Estimated by a model fitted to DFT

4H-SiC, pair made of vanadium at the silicon position and nickel at the silicon position
functional: surrogate HSE06
complex binding energy ((Ni_Si-vanadium_Si)[3−] formed from Ni_Si[2−] + vanadium_Si[−], energy cost of separating the pair): -0.68 eV

c-In2O3, nearest-neighbor pair of germanium on the indium site and cadmium in place of one indium atom
functional: ML-HSE06
association energy for Cd_In(0) + Ge_In(+1) → Cd_In–Ge_In(+1): 0.29 eV

α-Al2O3, Se_O-Co_i pair
functional: estimated HSE06
fixed-charge binding energy (q = -1): 0.73 eV

monoclinic HfO2, Be on Hf's site next to N on O's site
functional: estimated HSE06
binding energy when E_F lies at the host's own trapped hole's level: 2.95 eV